Estimates, from a fitted model

For each compound: ML-estimated melting point [K]; ML-estimated Young's modulus [gigapascals]; ML-estimated thermal conductivity κ [W/(m K)]; ML-estimated characteristic Debye temperature [kelvins]; ML-estimated polycrystalline bulk modulus [GPa]
RbAl2Br7 (P21/c): 462 11.6 0.54 120 8.6
PrB2: 2162 252 28 539 137
BaFe: 938 19.9 3.7 133 17.8
Zn2O: 1158 67 8 291 79
Fe7B3: 1728 278 24 585 217
Ba3MgGeN4: 1426 82 1.4 283 73
TaPd: 2091 228 38 293 210
Eu2Sn: 1535 49.5 1.2 179 31.0
P4Ir4Lu (I41/acd): 1918 228 12 307 210
Sb4S3Br6: 539 22.5 0.75 145 17.4
RbIn: 770 16.3 0.9 130 14.1
Pd3Zn2S2 (I213): 1145 95 12 248 105
RhSBr: 1054 53 8 209 31.6
cerium monocarbide (CeC): 2133 103 11 286 88
CaAl: 1167 59 32 373 40.4
Na2TeI6: 689 16.6 0.49 121 14.1
europium digermanide (EuGe2): 1318 71 8 237 54
dizirconium trioxide (Zr2O3) (Ia-3): 2303 226 8 531 184
GdTl3Ga2Te6: 1028 33.8 0.42 141 24.1
Tl2SnI6: 626 18.9 0.36 103 14.7
ScIr3: 2330 316 38 324 248
Cs3LaH6: 829 22.5 1.4 169 12.9
Gd2.99Nd0.01Ga5O12 (Ia-3d): 2051 219 6.4 513 172
CsScGeS4: 1267 36.7 1.2 224 24.9